None of the values below was calculated or measured; each is a machine-learned estimate of what the named method would yield. Some random noise has been added.

In ML-predicted DFT (r2SCAN), the segregation energy (minimum dopant energy over interface sites minus its energy within the semiconductor) associated with a single As atom replacing Ge at the interface of Lu3Si5 on Ge(110) (remark: an idealized interface) is -1.73 eV.
For a single Au interstitial at an interface site in the Zr5Pb3/Si(001) stack (remark: an idealized interface), ML-predicted DFT (r2SCAN) gives the interfacial dopant segregation energy as -2.9 eV.
With exchange and correlation described by ML-predicted DFT (r2SCAN), the segregation energy for C occupying one Si site in the interfacial region of ScRh3/Si(110) (remark: an idealized interface) is -0.9 eV.
We report the ML-predicted DFT (r2SCAN) segregation energy (energy change on moving the dopant from inside the semiconductor to its most stable interface site) for an interface between a-CaO and Si(001) containing an extra Nb atom between lattice sites (remark: an idealized interface; a learned potential made the glass) as about 0.7 eV.
Going by ML-predicted DFT (r2SCAN), the interfacial segregation energy (energy at the preferred interface site, taking the semiconductor interior as zero) for an interface between Pt2Si (ThH2 type) and Si(110) containing interstitial Zr (remark: an idealized interface) should be -2.40 eV.
Method: ML-predicted DFT (r2SCAN); property: bulk-to-interface transfer energy (dopant energy at the best interface site minus that in the semiconductor); structure: a substitutional Mg atom at the interface between Ga (α-gallium) and Si(110) (remark: an idealized interface); value: -2.04 eV.
